Estimates, from a fitted model

What's the ML-estimated Debye temperature Θ_D of Bi2Ni2O4Se2Y? It's 254 K.